# ML estimates for known or invented materials (not simulated directly)

Within ML-r²SCAN with HSE06 band edges, the diamond(110)–TaPt2 interface (remark: this method failed a lab check) is found to have a φBn of 4.30 eV.

Within ML-r²SCAN with HSE06 band edges, the InAlAs2(110)–Nb3Ga interface (remark: this method failed a lab check) is found to have a φBn of 0.44 eV.

the c-BN(110)–PdPb2 interface was studied in ML-r²SCAN with HSE06 band edges (remark: this method failed a lab check), where its φBn equals 2.00 eV.

the AlGaN2(10-10)–Er3Si5 interface was studied in ML-r²SCAN with HSE06 band edges (remark: this method failed a lab check; 4f levels left out), where its φBn equals 1.55 eV.

Within ML-r²SCAN with HSE06 band edges, the Ge(100)–TaPt2 interface (remark: this method failed a lab check) is found to have a φBn of 0.61 eV.

Within ML-r²SCAN with HSE06 band edges, PdIn on AlN(0001) (remark: this method failed a lab check) is found to have a φBn of 2.56 eV.

NbH2 on H-terminated diamond(110) was studied in ML-r²SCAN with HSE06 band edges (remark: this method failed a lab check), where its φBn equals 4.91 eV.

Within ML-r²SCAN with HSE06 band edges, HfGe2 on AlGaN2(0001) (remark: this method failed a lab check) is found to have a φBn of 1.15 eV.

Within ML-r²SCAN with HSE06 band edges, ZrRu2 on AlGaN2(000-1) (remark: this method failed a lab check) is found to have a φBn of 1.26 eV.

Within ML-r²SCAN with HSE06 band edges, Ta5Si3 on c-BN(001) (remark: this method failed a lab check) is found to have a φBn of 3.10 eV.

Within ML-r²SCAN with HSE06 band edges, YGa6 on AlP(001) (remark: this method failed a lab check) is found to have a φBn of 0.40 eV.

Within ML-r²SCAN with HSE06 band edges, the Ga2AsP(001)–Au2Bi interface (remark: this method failed a lab check) is found to have a φBn of 1.25 eV.

Within ML-r²SCAN with HSE06 band edges, the BAs(001)–LaPd5 interface (remark: this method failed a lab check) is found to have a φBn of 1.45 eV.

Within ML-r²SCAN with HSE06 band edges, TaIr on Cd2SeTe(001) (remark: this method failed a lab check) is found to have a φBn of 0.07 eV.

Within ML-r²SCAN with HSE06 band edges, the CdZnTe2(001)–LaIr5 interface (remark: this method failed a lab check) is found to have a φBn of 0.42 eV.

the CdZnTe2(001)–CoSn2 interface was studied in ML-r²SCAN with HSE06 band edges (remark: this method failed a lab check), where its φBn equals 0.69 eV.